Output of a DFT surrogate (not calculations)

At the ML-DFT (r2SCAN) level, a neutral vacancy on the P sublattice in ZrCu2P (space group I41/amd) (P-rich conditions) shows a formation energy of 3.34 eV.
At the ML-DFT (r2SCAN) level, a neutral Se vacancy in BaGeTe6SeS9 (space group R3m) (Se-rich) shows a formation energy of 0.74 eV.
At the ML-r²SCAN+rVV10 level, a neutral S vacancy in Rb6HgS4 (space group P63mc) (S-rich) shows a formation energy of 2.70 eV.
At the ML-DFT (r2SCAN) level, a neutral vacancy on the Hf sublattice in HfNiSi2 (space group P4/nmm) (Hf-rich conditions) shows a formation energy of 4.19 eV.
At the ML-DFT (r2SCAN) level, a neutral vacancy on the Mg sublattice in Mg2La (space group P-62c) (Mg-rich conditions) shows a formation energy of 1.00 eV.
At the ML-DFT (r2SCAN) level, a neutral vacancy on the Rh sublattice in RhPd6O (space group P4/mmm) (Rh-rich conditions) shows a formation energy of 0.60 eV.
At the ML-r²SCAN+U level, a neutral vacancy on the O sublattice in MgMoO4 (magnesium molybdate) (space group P2/c) (O-rich conditions) shows a formation energy of 4.31 eV.
According to ML-r²SCAN+U, a neutral vacancy on the O sublattice in Ca3NiOs2O9 (space group P63/mmc) (O-rich conditions) has a formation energy of 3.94 eV.
According to ML-DFT (r2SCAN), a neutral Sr vacancy in Sr3Fe (space group Pnma) (Sr-rich) has a formation energy of 1.11 eV.
At the ML-DFT (r2SCAN) level, a neutral vacancy on the Co sublattice in CoRhSn2 (space group P21) (Co-rich conditions) shows a formation energy of -0.03 eV.
According to ML-DFT (r2SCAN), a neutral vacancy on the Rh sublattice in VCoRhZn (space group P4mm) (Rh-rich conditions) has a formation energy of 1.95 eV.
According to ML-DFT (r2SCAN), a neutral vacancy on the Si sublattice in La6Hf9Si5C5 (space group Fm-3m) (Si-rich conditions) has a formation energy of 3.19 eV.